1. AgTeO3 (P-1): ML-r2SCAN+rVV10 hole mass 3.18 mₑ
2. NiSb3O6 (P-3): ML-r2SCAN+U hole mass 2.38 mₑ
3. CaTcH9 (P42/mnm): ML-r2SCAN meta-GGA hole mass 1.30 mₑ
4. K3TlF6 (I4/mmm): ML-r2SCAN meta-GGA hole mass 4.3 mₑ
5. RbLiMg2Cl6 (R-3): ML-r2SCAN+rVV10 hole mass 4.4 mₑ
6. Li8CoN3 (C2/m): ML-r2SCAN meta-GGA hole mass 2.53 mₑ
7. Na2InO2F (Pmmn): ML-r2SCAN meta-GGA hole mass 2.00 mₑ
8. CsNaSnF6 (Pbcn): ML-r2SCAN meta-GGA hole mass 24.1 mₑ
9. La2H2I3Br (P1): ML-r2SCAN+rVV10 hole mass 2.19 mₑ
10. C10H10N4O2 (P-1): ML-r2SCAN+rVV10 hole mass 6.3 mₑ
11. MgV2O2(PO4)2 (P1): ML-r2SCAN+U hole mass 7.9 mₑ
12. CaSn2Se3 (Immm): ML-r2SCAN+rVV10, averaged at 300 K average hole effective mass 0.142 mₑ
13. C16H16N2O5Mg (P-1): ML-r2SCAN+rVV10 hole mass 11.7 mₑ
14. Na2SrNpF8 (I-4m2): ML-r2SCAN meta-GGA hole mass 45 mₑ
15. FeAl2Cl8 (C2/m): ML-r2SCAN+U hole mass 27.3 mₑ
16. C14H16N14Zn (C2/m): ML-r2SCAN+rVV10 hole mass 10.1 mₑ
17. BeZnTe2 (R3m): ML-r2SCAN+rVV10 hole mass 0.46 mₑ
18. C32H36P2 (P-1): ML-r2SCAN+rVV10 hole mass 6.5 mₑ
19. Co3Cu9As6P2O32 (P-1): ML-r2SCAN meta-GGA hole mass 17.8 mₑ
20. Co4Mn9O26 (P3c1): ML-r2SCAN+U hole mass 11.8 mₑ
21. NaMg2AlTe4 (Pc): ML-r2SCAN+rVV10 hole mass 1.32 mₑ
22. SrLi4B4Pb3Se12 (P4bm): ML-r2SCAN meta-GGA hole mass 0.90 mₑ
23. C3H8I4O2 (P21/c): ML-r2SCAN+rVV10 hole mass 1.79 mₑ
24. Mg3Pa2Nb2Ni3O16 (P1): ML-r2SCAN+U hole mass 5.8 mₑ